Surrogate-model predictions

[ML-predicted r²SCAN+rVV10] Pt2Si (101) (I4/mmm)/Ta2GaC (0001) (P6_3/mmc) stack: work of separation = 4.18 J/m²
[ML-predicted r²SCAN+rVV10] Al2O3 (0001) (R-3c)/Na2S (111) (Fm-3m) stack: work of separation = 2.12 J/m²